Surrogate-model predictions

Within ML-estimated r2SCAN+rVV10, B2 YAg(100) on top of cubic neodymium monoselenide (100) is found to have a W$_{sep}$ of 1.4 J m-2.
P-3m1 Sc2C(0001) on P-3m1 Ti2O(01-11) was studied in ML-estimated r2SCAN+rVV10, where its W$_{sep}$ equals 2.4 J m-2.
Within ML-estimated r2SCAN+rVV10, cubic TiW(111) [bcc (111)] on top of AlB2-type yttrium disilicide (11$\bar{2}$0) is found to have a W$_{sep}$ of 3.5 J m-2.
cubic cobalt aluminide (110) on top of cubic cadmium selenide (110) was studied in ML-estimated r2SCAN+rVV10 (remark: this method failed a lab check: work of separation), where its W$_{sep}$ equals 1.4 J m-2.
Within ML-estimated r2SCAN+rVV10, C15 YRh$_{2}$(100) on top of oP$_{10}$-CrB$_{4}$(101) is found to have a W$_{sep}$ of 3.8 J m-2.
hexagonal ZrNi$_{3}$(10$\bar{1}$0) on top of orthorhombic platinum dioxide (110) was studied in ML-estimated r2SCAN+rVV10 (remark: this method failed a lab check: work of separation), where its W$_{sep}$ equals 4 J m-2.
δ-Ni$_{2}$Si(101) on top of orthorhombic platinum digermanide (110) was studied in ML-estimated r2SCAN+rVV10, where its W$_{sep}$ equals 2.5 J m-2.
I-4 Zr3Te(100) on R-3m NaErS2(10-14) was studied in ML-estimated r2SCAN+rVV10 (remark: this method failed a lab check: work of separation), where its W$_{sep}$ equals 1.2 J m-2.
Within ML-estimated r2SCAN+rVV10, P4/mbm Nb3B2(100) on Pm-3m CsCl(110) (remark: this method failed a lab check: work of separation) is found to have a W$_{sep}$ of 0.7 J m-2.
orthorhombic disilicon dinitride oxide (110) on top of tetragonal Ba$_{2}$OTe(001) was studied in ML-estimated r2SCAN+rVV10, where its W$_{sep}$ equals 1.7 J m-2.
Within ML-estimated r2SCAN+rVV10, cubic CoGa(111) on top of α-B$_{6}$O(0001) (remark: this method failed a lab check: work of separation) is found to have a W$_{sep}$ of 3.5 J m-2.
cubic SrMg(110) on top of L10 NbIr(110) was studied in ML-estimated r2SCAN+rVV10, where its W$_{sep}$ equals 2.4 J m-2.
Within ML-estimated r2SCAN+rVV10, orthorhombic copper germanide (001) on top of orthorhombic Ge$_{2}$ON$_{2}$(110) (remark: this method failed a lab check: work of separation) is found to have a W$_{sep}$ of 1.5 J m-2.
413 MAX phase AlTi$_{4}$N$_{3}$(0001) on top of cubic gallium phosphide (111)B was studied in ML-estimated r2SCAN+rVV10 (remark: this method failed a lab check: work of separation), where its W$_{sep}$ equals 3.9 J m-2.
Within ML-estimated r2SCAN+rVV10, monoclinic Ti$_{8}$Se$_{3}$(001) on top of D03 triiron silicide (110) is found to have a W$_{sep}$ of 3.2 J m-2.
Within ML-estimated r2SCAN+rVV10, orthorhombic Pd$_{7}$Se$_{4}$(010) on top of cubic cobalt aluminide (111) is found to have a W$_{sep}$ of 3.5 J m-2.